Rough figures, taken from calculations and perturbed at random.

The approximate r2SCAN prediction for the lowest site segregation energy ΔE_seg of a solid solution of bismuth in tungsten at a temperature of 600 K is -2.9 eV.
Approximate HSE06 (4+/2+) thermodynamic transition level below the conduction band edge for a sulfur–titanium defect pair (SO–TiHf) in baddeleyite-type HfO2: 4.07 eV.
The entry for a phosphorus–tin defect pair (PC–SnC) in cubic diamond (C) (remark: P_C–Sn_C(-1) may not be converged) records the approximate HSE06 binding energy E_b for P_C^0 + Sn_C^0 + e⁻ ⇌ (P_C-Sn_C)^1- (> 0 is attractive) as about -1.29 eV.
Approximate HSE06 puts the (1+/0) thermodynamic transition level below the conduction band edge for a lithium–hydrogen defect pair (Li_Ga–H_i) in monoclinic Ga2O3 at about 3.3 eV.
According to approximate r2SCAN, the energy of segregation from the silicon interior to the interface for the Si0.75Ge0.25/Si(001) heterojunction with Tl on an interfacial Ge or Si site (sheet concentration of 1.69×10¹⁴ atoms/cm²) (remark: the alloy is an ordered stand-in) equals about -0.11 eV.
What does approximate HSE06 give for the (2+/1+) thermodynamic transition level below the conduction band edge of a silicon–oxygen defect pair (Si_Ga–O_i) in InGaZnO4 (P2/m, #10, modeled as an ordered alloy)? about 2.59 eV.
The approximate r2SCAN+rVV10 with HSE06 band edges functional places the ΔE_c (film relative to the substrate) for Pmn21 Cu2HgSiSe4(010) on Fm-3m CeO2(111) at -0.77 eV.
Result for carbon substituted for arsenic at the interface of AlAs grown on GaAs(001) (sheet concentration of 1.56×10¹⁴ atoms/cm²), approximate r2SCAN level, interfacial segregation energy relative to bulk GaAs: about -0.48 eV.
The approximate r2SCAN value of the ΔE_m for migration in the (0 0 1) plane for vacancy-assisted diffusion of substitutional nitrogen on oxygen sites in tetragonal SnO (q=+1) is 1.4 eV.
For a phosphorus–vacancy defect pair (PSi–VSi) in HfSiO4 (I41/amd, #141) (remark: P_Si–v_Si can rearrange into a lower defect), we find the approximate HSE06 metastable (1−/2−) thermodynamic transition level below the conduction band edge to be 4.57 eV.
Applied to N on O's site next to Ta on Zr's site in monoclinic ZrO2 (P21/c), approximate HSE06 gives the metastable (4+/3+) thermodynamic transition level below the conduction band edge as about 3.99 eV.
System: an aluminum–nitrogen defect pair (AlLa–NO) in hexagonal La2O3; functional: approximate HSE06; metastable (2+/1+) thermodynamic transition level below the conduction band edge: about 2.78 eV.
